Estimates, from a fitted model

Table. ML-estimated rigidity modulus [GPa].
NF<sub>5</sub>: 3.85
BaInSbTe4: 13.6
Ba0.92Ni4Sb1.9Sn10.1: 39.7
Cu1.862Ag0.098S: 24.5
Sr<sub>2</sub>GeO<sub>4</sub>: 43.7
Mn<sub>3</sub>C<sub>2</sub>: 125
Cu<sub>0.0752</sub>Ni<sub>0.8648</sub>O: 82
SrEr<sub>2</sub>Al<sub>2</sub>O<sub>7</sub> [I4/mmm, tetragonal]: 112
Gd<sub>0.85</sub>Y<sub>0.15</sub>: 22.0
Mn<sub>0.98</sub>Mg<sub>0.009</sub>Zn<sub>0.001</sub>Sr<sub>0.01</sub>CO<sub>3</sub>: 47.6
Yb2Zr2O7: 92
V<sub>2</sub>Zr<sub>3</sub>: 22.7
MnNi<sub>2</sub>Te [Fm-3m, cubic]: 25.2
Eu<sub>3</sub>Cu<sub>3</sub>As<sub>2</sub>Bi: 35.8
Mn<sub>1.56</sub>Mg<sub>0.44</sub>SiO<sub>4</sub>: 57
K<sub>0.8</sub>Ge<sub>0.2</sub>: 4.25